Provenance: each value below was estimated by a machine-learned model emulating the named method, and none was calculated or measured. Some random noise has been added.

If you need the neutral-state binding energy for the 1NN complex of one Ga atom in place of a host Sn atom with the Zn interstitial in rutile SnO2, estimated HSE06 gives about 3.17 eV.
Using estimated HSE06, we find that the pairwise binding energy for a single B interstitial paired with Cr at an interstitial site at nearest-neighbour distance in θ-Al2O3 (remark: all defects neutral) is about 2.10 eV.
If you need the pair stabilization energy (energy saved by combining two neutral defects into a neutral complex) for one Ru atom in an interstitial position immediately neighbouring Cr occupying one B site in BAs, estimated HSE06 gives 2.26 eV.
Note that the estimated HSE06 neutral-pair binding energy for one Sn atom in place of a host Mo atom as a nearest neighbour of an added F atom on top of the layer in monolayer MoS2 is 1.49 eV.
If you need the pair binding strength (energy by which the neutral pair lies below its separate neutral constituents) for a defect pair in monolayer MoS2 with substitutional Ta on the Mo site next to the Mo monovacancy, estimated HSE06 gives 1.09 eV.
With the estimated HSE06 functional, the binding energy (drop in energy from two distant neutral defects to one neutral pair) for Au on the Be sublattice as a nearest neighbour of substitutional Ge on the Be site in BeO works out to 6.45 eV.
Turning to a complex of Mo at a site normally held by Zn and substitutional P on the O site at nearest-neighbour separation in ZnO, the estimated HSE06 association energy (energy released on pairing, with all species neutral) amounts to about 2.5 eV.
When substitutional Cr on the Zn site paired with a single Zr interstitial at nearest-neighbour distance in crystalline InGaZnO4, with Ga and Zn ordered in rows (remark: all defects neutral) is treated with estimated HSE06, the pairwise binding energy is -0.2 eV.
Entry for the first-neighbour pair formed by Be on the Cu sublattice and a single O vacancy in Cu2O: estimated HSE06 binding energy (cost of moving the two defects far apart, all species neutral) = -0.2 eV.
With estimated HSE06, the defect binding energy (pair and separate parts all uncharged, positive means bound) for CdTe containing a single Ni interstitial and an interstitial Pd atom as nearest neighbours is 0.8 eV.
